Machine-learning estimates, not calculations

Q: What does ML-predicted HSE06 give for Cu on Si's site next to P on Si's site in 4H-SiC (remark: shallow levels aren't counted)?
A: The transition level above valence band (-1/-2) is 2.19 eV.

Q: What does ML-estimated HSE06 give for N on the O site neighboring an interstitial vanadium atom in alpha-Al2O3?
A: The binding energy (positive if they attract) (N_O(-1) + vanadium_i(0) → N_O–vanadium_i(-1)) is 0.43 eV.

Task: estimate the estimated HSE06 result for a nearest-neighbor pair of a H_i interstitial and calcium on the hafnium site in polar orthorhombic HfO2.
Answer: fixed-charge binding energy (q = +2) 0.54 eV

Task: estimate the ML-estimated HSE06 result for the C_i defect next to substitutional Cl on the N site in wurtzite GaN.
Answer: binding energy (attraction positive) for Cl_N(+2) + C_i(0) → Cl_N–C_i(+2) -0.06 eV